- Li2InYSe4 (I-4): ML-r2SCAN electron Frohlich coupling 1.4